Predictions of a model fitted to DFT for real and hypothetical materials (not calculations)

O solute in Al at 500 K by ML-r²SCAN -> free energy of segregation to grain boundaries -0.3 eV
Ga solute in Ag at 600 K by ML-r²SCAN -> free energy of segregation to grain boundaries -0.2 eV
Zr in Ta at 750 K by ML-r²SCAN -> free energy of segregation to grain boundaries -0.5 eV
Sr solute in Pt at 500 K by ML-r²SCAN -> free energy of segregation to grain boundaries -1.5 eV
Mg in Ag at 800 K by ML-r²SCAN -> free energy of segregation to grain boundaries -0.1 eV
K solute in Ni at 700 K by ML-r²SCAN -> free energy of segregation to grain boundaries -2.0 eV
In solute in Ta at 500 K by ML-r²SCAN -> free energy of segregation to grain boundaries -0.4 eV
Zr in Ag at 400 K by ML-r²SCAN -> free energy of segregation to grain boundaries -0.2 eV
Ta solute in Al at 550 K by ML-r²SCAN -> free energy of segregation to grain boundaries -0.3 eV
Pt solute in Ti at 600 K by ML-r²SCAN -> free energy of segregation to grain boundaries -0.4 eV
O solute in Cu at 550 K by ML-r²SCAN -> free energy of segregation to grain boundaries -0.9 eV
Ta in Al at 450 K by ML-r²SCAN -> free energy of segregation to grain boundaries -0.3 eV
Tl solute in Pd at 450 K by ML-r²SCAN -> free energy of segregation to grain boundaries -0.3 eV
F in Ag at 400 K by ML-r²SCAN -> free energy of segregation to grain boundaries -0.7 eV
Cl solute in Al at 400 K by ML-r²SCAN -> free energy of segregation to grain boundaries -1.4 eV
Tl solute in Ni at 850 K by ML-r²SCAN -> free energy of segregation to grain boundaries -1.0 eV
P solute in Cu at 700 K by ML-r²SCAN -> free energy of segregation to grain boundaries -0.8 eV
In solute in Ag at 500 K by ML-r²SCAN -> free energy of segregation to grain boundaries -0.1 eV
F solute in Ti at 600 K by ML-r²SCAN -> free energy of segregation to grain boundaries -0.2 eV
Ru impurity in HCP Co at T = 550 K by ML-r²SCAN -> free energy of segregation to grain boundaries -0.2 eV
Pt solute in Au at 550 K by ML-r²SCAN -> free energy of segregation to grain boundaries -0.1 eV
Se solute in Ag at 650 K by ML-r²SCAN -> free energy of segregation to grain boundaries -0.3 eV
Tl solute in Pd at 700 K by ML-r²SCAN -> free energy of segregation to grain boundaries -0.3 eV
Ni in Mo at 750 K by ML-r²SCAN -> free energy of segregation to grain boundaries -1.2 eV